Estimates from a network trained on simulations for possibly hypothetical materials (not first-principles results).

ML-DFT-r2SCAN predicts that SiB4P3 (P-43m, #215) has a heat of formation of -0.2 eV atom⁻¹.

ML-HSE06+SOC gives the interface of In0.25Al0.75As0.9375P0.0625 with Ga0.4375Al0.5625As, (001) orientation, at the in-plane lattice constant of GaAs (remark: this method failed a lab check) a valence band step from Al0.5625Ga0.4375As to In0.25Al0.75As0.9375P0.0625 of 0.0 eV.